Neural-network predictions for known or invented materials:

ML-HSE run on RbLiMgO2 [C2/m] finished: predicted Eg^dir = 4.9 eV
ML-r²SCAN+U run on Cs2UOI5 [I4mm] finished: V/N = 45 Å^3/atom
ML-r²SCAN+rVV10 run on rhombohedral Ba8Ge3Se5 [R-3m] finished: reflectance at 450 nm = 25 %
ML-r²SCAN run on monoclinic lanthanum palladium boride (La2Pd5B4) [C2/m] finished: RMS Fermi velocity = 3.7 ×10⁵ m/s